Machine-learning estimates, not calculations

{"compound": "ordered Hf₀.₅Zr₀.₅O₂", "space_group": "No. 7", "system": "B_Zr–Va_O center, ordered alloy", "method": "estimated HSE06", "binding energy (positive if they attract) (B_Zr(-1) + v_O(0) → B_Zr–v_O(-1)) [eV]": 0.64}
{"compound": "fluorite-type CaF₂", "system": "vacancy-assisted diffusion of substitutional Br on F sites, singly negative", "method": "ML-HSE06", "migration barrier [eV]": 2.91}
{"compound": "zinc-blende GaAs", "space_group": "F-43m", "system": "F on As's site next to interstitial Li", "method": "estimated HSE06", "remark": "shallow levels aren't counted", "transition level above valence band (+3/+1) [eV]": 0.29}
{"compound": "rhombohedral LaAlO₃", "space_group": "No. 167", "system": "Beᵢ–Hᵢ center", "method": "ML-estimated HSE06", "remark": "shallow levels aren't counted", "transition level above valence band (+1/-1) [eV]": 5.08}
{"compound": "NiSi2", "space_group": "Fm-3m", "system": "Cu migration by the vacancy mechanism, fluorite-type, on Si's site, paired with a vacancy of Si", "method": "ML-estimated r2SCAN", "migration barrier [eV]": 1.66}
{"compound": "3C-SiC", "system": "Cd_C–Te_C center", "method": "estimated HSE06", "binding energy (positive if they attract) (Cd_C(+1) + Te_C(+2) → Cd_C–Te_C(+3)) [eV]": -0.22}
{"compound": "quartz-type GeO₂", "system": "C_Ge–Mg_Ge center", "method": "surrogate HSE06", "binding energy (positive if they attract) (C_Ge(0) + Mg_Ge(+2) → C_Ge–Mg_Ge(+2)) [eV]": 1.47}
{"compound": "θ-Al₂O₃", "space_group": "No. 12", "system": "N_O–W_Al center", "method": "ML-predicted HSE06", "binding energy (positive if they attract) (N_O(-1) + W_Al(+2) → N_O–W_Al(+1)) [eV]": 2.51}
{"compound": "wurtzite ZnO", "system": "La_Zn–Ti_Zn center", "method": "surrogate HSE06", "binding energy (positive if they attract) (Fermi level at the conduction band's bottom) [eV]": -0.37}
{"compound": "α-SnO", "system": "Ba_Sn–Va_Sn center", "method": "ML-predicted HSE06", "binding energy (positive if they attract) (Ba_Sn(0) + v_Sn(-2) + h⁺ → Ba_Sn–v_Sn(-1)) [eV]": 0.79}
{"compound": "monoclinic HfO₂", "space_group": "No. 14", "system": "Ba_Hf–Nᵢ center", "method": "ML-estimated HSE06", "remark": "shallow levels aren't counted", "transition level above valence band (0/-1) [eV]": 2.4}
{"compound": "wurtzite GaN", "space_group": "P63mc", "system": "Hf on Ga's site next to interstitial N", "method": "ML-HSE06", "binding energy (positive if they attract) (between neutral defects) [eV]": 2.07}
{"compound": "zinc blende AlAs", "system": "Te_As–Niᵢ center", "method": "ML-estimated HSE06", "binding energy (positive if they attract) (Te_As(+1) + Ni_i(+1) → Te_As–Ni_i(+2)) [eV]": -0.38}
{"compound": "molybdenite (MoS₂)", "space_group": "No. 194", "system": "Cl_S–F_S center", "method": "estimated HSE06", "remark": "shallow levels aren't counted", "transition level above valence band (+2/+1) [eV]": 0.22}
{"compound": "diamond cubic Si", "system": "B_Si–Ru_Si center", "method": "ML-predicted HSE06", "binding energy (positive if they attract) (between neutral defects) [eV]": 1.3}
{"compound": "alpha-quartz SiO2", "space_group": "P3221", "system": "N on O's site next to interstitial N", "method": "ML-predicted HSE06", "binding energy (positive if they attract) (N_O(0) + N_i(+1) → N_O–N_i(+1)) [eV]": 2.79}
{"compound": "2H-WSe2", "space_group": "P63/mmc", "system": "O on Se's site next to Sc on W's site", "method": "estimated HSE06", "binding energy (positive if they attract) (O_Se(0) + Sc_W(0) → O_Se–Sc_W(0)) [eV]": 0.74}
{"compound": "anatase TiO₂", "system": "Al_Ti–I_O center", "method": "ML-HSE06", "binding energy (positive if they attract) (Al_Ti(0) + I_O(+5) → Al_Ti–I_O(+5)) [eV]": 1.19}
{"compound": "h-BN", "space_group": "No. 194", "system": "Va_B–Kᵢ center", "method": "surrogate HSE06", "remark": "shallow levels aren't counted", "transition level above valence band (-1/-2) [eV]": 3.9}
{"compound": "cassiterite (SnO₂)", "system": "interstitial Sn complexed with interstitial vanadium", "method": "estimated HSE06", "binding energy (positive if they attract) (Sn_i(+2) + vanadium_i(+2) → Sn_i–vanadium_i(+4)) [eV]": -0.42}
{"compound": "zinc blende GaSb", "system": "Mg_Ga–Ti_Ga center", "method": "ML-predicted HSE06", "binding energy (positive if they attract) (Fermi level at the conduction band's bottom) [eV]": 0.24}
{"compound": "zinc blende InP", "system": "Mo hopping between interstitial positions, doubly positive", "method": "estimated r2SCAN", "migration barrier [eV]": 1.25}
{"compound": "wurtzite AlN", "system": "Na_Al–O_N center", "method": "ML-predicted HSE06", "binding energy (positive if they attract) (Na_Al(-1) + O_N(+1) → Na_Al–O_N(0)) [eV]": 1.73}
{"compound": "baddeleyite (ZrO₂)", "system": "F_O–Ga_O center", "method": "ML-estimated HSE06", "remark": "shallow levels aren't counted", "transition level above valence band (+1/0) [eV]": 2.97}